Machine-learning estimates, not calculations

w-AlN, Na-Li pair (Na(Al)–Li(i)) by ML-DFT-HSE06 => binding energy (positive if they attract) (between neutral defects) 5.63 eV
ZrSiO4 (space group I41/amd, tetragonal), Mn-Sb pair (Mn(Zr)–Sb(Si)) by ML-DFT-HSE06 => binding energy (positive if they attract) (Mn_Zr(0) + Sb_Si(+1) → Mn_Zr–Sb_Si(+1)) 0.21 eV
HfSiO4 (space group I41/amd, tetragonal), N-Te pair (N(O)–Te(O)) by ML-estimated DFT-HSE06 => binding energy (positive if they attract) (N_O(+2) + Te_O(+2) → N_O–Te_O(+4)) 1.45 eV
α-quartz SiO2, Ba-Hf pair (Ba(Si)–Hf(Si)) by estimated DFT-HSE06 => binding energy (positive if they attract) (between neutral defects) 1.18 eV
monoclinic ZrO2 (space group P21/c), C on Zr's site next to interstitial F by ML-predicted DFT-HSE06 => binding energy (positive if they attract) (between neutral defects) 1.1 eV
4H-SiC (space group P63mc), B on C's site next to interstitial Be by ML-DFT-HSE06 => binding energy (positive if they attract) (B_C(-1) + Be_i(+2) → B_C–Be_i(+1)) 2.05 eV
wurtzite ZnO (space group P63mc), Cl on O's site next to interstitial Zn by ML-predicted DFT-HSE06 (remark: shallow levels aren't counted) => transition level above valence band (+3/+1) 2.31 eV
zincblende SiGe (space group F-43m, cubic), In-F pair (In(Si)–F(i)), alloy in an ordered configuration by surrogate DFT-HSE06 => binding energy (positive if they attract) (In_Si(-1) + F_i(+1) → In_Si–F_i(0)) 0.42 eV
diamond cubic Si, Ge-Mn pair (Ge(Si)–Mn(i)) by surrogate DFT-HSE06 (remark: shallow levels aren't counted) => transition level above valence band (+2/+1) 0.34 eV
α-GaN, In-Cl pair (In(Ga)–Cl(i)) by surrogate DFT-HSE06 => binding energy (positive if they attract) (between neutral defects) 0.13 eV
HfZrO4 (space group Pc), Al on Zr's site next to Cu on Hf's site, an ordered alloy by ML-DFT-HSE06 (remark: shallow levels aren't counted) => transition level below conduction band (-3/-4) 2.52 eV
sapphire (Al2O3), C-Cl pair (C(O)–Cl(i)) by ML-estimated DFT-HSE06 (remark: shallow levels aren't counted) => transition level below conduction band (+5/+3) 6.96 eV
beta-Ga2O3 (space group C2/m, monoclinic), vacancy-Be pair (V(Ga)–Be(i)) by estimated DFT-HSE06 (remark: shallow levels aren't counted) => transition level below conduction band (0/-1) 2.47 eV
diamond-cubic Ge (space group Fd-3m, cubic), Bi-Zn pair (Bi(Ge)–Zn(Ge)) by estimated DFT-HSE06 => binding energy (positive if they attract) (Bi_Ge(+1) + Zn_Ge(-2) → Bi_Ge–Zn_Ge(-1)) 0.8 eV
zincblende GaAs (space group F-43m, cubic), K-Mn pair (K(i)–Mn(i)) by estimated DFT-HSE06 => binding energy (positive if they attract) (K_i(+1) + Mn_i(0) + e⁻ → K_i–Mn_i(0)) 0.18 eV
alpha-quartz GeO2 (space group P3121), B on Ge's site next to Zn on Ge's site by ML-predicted DFT-HSE06 => binding energy (positive if they attract) (B_Ge(0) + Zn_Ge(0) → B_Ge–Zn_Ge(0)) 1.26 eV
polar orthorhombic HfO2 (space group Pca21, orthorhombic), Br-Ca pair (Br(O)–Ca(Hf)) by estimated DFT-HSE06 (remark: shallow levels aren't counted) => transition level above valence band (+3/+1) 0.71 eV
La2O3 (space group P-3m1), Zr migration by the interstitial mechanism, hexagonal, charge +4 by estimated DFT-r2SCAN => migration barrier 1.74 eV
InGaZnO4 (space group P2/m, monoclinic), Si-Sn pair (Si(Zn)–Sn(In)), alloy in an ordered configuration by ML-predicted DFT-HSE06 => binding energy (positive if they attract) (Fermi level at the valence band's top) -0.65 eV
c-BN, P-Ni pair (P(B)–Ni(i)) by surrogate DFT-HSE06 => binding energy (positive if they attract) (between neutral defects) 2.4 eV
bixbyite In2O3 (space group Ia-3, cubic), interstitial Se diffusion, 2+ charge state by ML-DFT-r2SCAN => migration barrier 1.26 eV
orthorhombic YF3 (space group Pnma, orthorhombic), interstitial Co diffusion, 1+ charge state by ML-predicted DFT-r2SCAN => migration barrier 1.35 eV
ZnTe (space group F-43m, cubic), Si-vacancy pair (Si(Zn)–V(Zn)) by surrogate DFT-HSE06 => binding energy (positive if they attract) (Fermi level at the conduction band's bottom) 0.1 eV
zincblende InP, C-Zn pair (C(In)–Zn(In)) by surrogate DFT-HSE06 => binding energy (positive if they attract) (Fermi level at the valence band's top) 0.33 eV